Crystal & Space group & System & Theory & Remark & Result \\
\hline
film of fcc Pt (100) on chalcopyrite-type CuPN2 (101) & - & - & ML-r2SCAN+rVV10 with HSE06 band edges & this method failed a lab check & electron barrier 2.12 eV \\
largely disordered Sr3Zn electrode on HfO2, with 4.5 interfacial O atoms per nm² & - & - & ML-r2SCAN & a learned potential made the glass; this method failed a lab check & effective work function 3.35 eV \\
Sr2Y(CO3)2F3 & Pbcn & F vacancy & ML-r2SCAN with HSE06 band edges & further charges may be stable & transition level above valence band (0/-1) 6.19 eV \\
Lu2Zr3Si5 & P4/mnc, No. 128 & - & ML-r2SCAN & - & bulk modulus 121 GPa \\
stack of two SiV monolayers & - & - & ML-r2SCAN+rVV10 & this method failed a lab check & work of separation 0.413 J/m² \\
ZnSe (001) covered by PdCu & - & - & ML-r2SCAN & - & interface energy 0.81 J/m² \\
FeAlO(TeO4) & P21/c, No. 14 & - & ML-r2SCAN+U and HSE06 & - & static permittivity 10.9 \\
Ba2Ni2AsO2 & I4/mmm, No. 139 & - & ML-r2SCAN+rVV10 & - & shear modulus 38.7 GPa \\
LaAlSn & P3m1 & (01-12) surface & ML-r2SCAN+rVV10 & - & work function 3.86 eV \\
Si (110) covered by Y5Sn3, with segregated Bi & - & - & ML-r2SCAN with HSE06 band edges & this method failed a lab check & electron barrier 0.32 eV \\
HgAl2GeSb4 & C2/c & carriers: both & ML-HSE06 with spin-orbit coupling where it matters & - & mean electron mass 0.119 electron masses \\
In2S3 & Pbam & (201) surface & ML-r2SCAN+rVV10 & - & ionization potential 6.48 eV \\
SbOF (antimony(III) oxide fluoride) & P21, No. 4 & - & ML-B3LYP & - & predicted band gap 4.92 eV \\
TeAlTaO6 & P42nm, No. 102 & - & ML-r2SCAN & - & electronic permittivity 5.09 \\
CdC2 & P43212 & - & ML-r2SCAN, quasi-harmonic to first order & - & mean linear thermal expansion at 300 K by r2SCAN 9.3 10⁻⁶/K \\
non-crystalline Al26.7Sr8.8La6.3O58.2 & - & - & ML-r2SCAN with HSE06's shift & a learned potential made the glass; this method failed a lab check & predicted Tauc gap 5.77 eV \\